formula & space group & functional & electron polaron mass [m₀] \\
\hline
Ra4Te3S & R-3m & ML-r²SCAN+rVV10 and r²SCAN & 0.62 \\